Rough figures, taken from calculations and perturbed at random

approximate HSE06 predicts that substitutional Hf on the Al sublattice paired with substitutional Hf on the Al sublattice in wurtzite AlN has a binding energy of the neutral pair of 1.5 eV. approximate HSE06 predicts that a complex of a C atom occupying an O site and Hf in place of one Al atom in alpha-Al2O3 has a stabilization energy of the pair in C_O(+2) + Hf_Al(+1) → C_O–Hf_Al(+3) of -1 eV. approximate HSE06 predicts that La in place of one Hf atom paired with a H atom at an interstitial site in ferroelectric orthorhombic HfO2 has a pair binding energy at total charge -2 of 0.42 eV. approximate HSE06 gives the nearest-neighbour pair of a single Ti atom replacing Zr and F at a site normally held by O in monoclinic ZrO2 a fixed-charge binding energy for F_O(0) + Ti_Zr(-1) → F_O–Ti_Zr(-1) of 0.21 eV. approximate HSE06 predicts that the N_O-Si_Ga pair in monoclinic Ga2O3 has a charge-neutral pair binding energy of 2.2 eV. approximate HSE06 gives the Al_Si-V_C pair in 3C-SiC (F-43m) a binding energy of the pair in charge state +1 of 1.67 eV. approximate HSE06 gives the Mg_Ga-V_Ga complex in wurtzite GaN (remark: the host may rearrange around Mg_Ga–v_Ga(0); Mg_Ga–v_Ga can rearrange into a lower defect) a binding energy, neutral complex from neutral partners of 0.65 eV.